Estimated by a model fitted to DFT

formula; functional; remark; work of separation [J/m²]
I4/mmm Gd₂BiO₂ (103)/Im3̄m Nb (110) junction; ML-estimated r²SCAN+rVV10; -; 2.64
I4/mmm TiAl3(001) on R-3m Sb(0001); ML-estimated r²SCAN+rVV10; -; 1.58
I4/mmm Gd₂BiO₂ (101)/R3̄m BaTiF₆ (011̄2) junction; ML-estimated r²SCAN+rVV10; this method failed a lab check: work of separation; 1.27
Fm-3m NbC(100) on P63/mmc Ti2AlC(0001); ML-estimated r²SCAN+rVV10; -; 4.09
P63/mmc Ti2AlN(0001) on Pnma IrGe(011); ML-estimated r²SCAN+rVV10; -; 4.37
Fm3̄m LaS (100)/Fd3̄m LiGa (100) junction; ML-estimated r²SCAN+rVV10; -; 1.42
Fm3̄m Co₂MnSn (100)/Pnnm PtGe₂ (110) junction; ML-estimated r²SCAN+rVV10; -; 3.37
P4/mbm V₃B₂ (100)/P3̄m1 La₂O₂S (0001) junction; ML-estimated r²SCAN+rVV10; this method failed a lab check: work of separation; 1.71
Pm-3m FeRh(110) on I-43d Bi4Ge3O12(110); ML-estimated r²SCAN+rVV10; this method failed a lab check: work of separation; 1.65
I4/mcm Hf2Si(211) on Fm-3m Li3Sb(100); ML-estimated r²SCAN+rVV10; this method failed a lab check: work of separation; 1.61
Im3̄m Ta (100)/P3̄m1 La₂O₃ (0001) junction; ML-estimated r²SCAN+rVV10; this method failed a lab check: work of separation; 2.12
Fm3̄m Rh (111)/P6₃/m Ca₅P₃O₁₂F (0001) junction; ML-estimated r²SCAN+rVV10; this method failed a lab check: work of separation; 0.63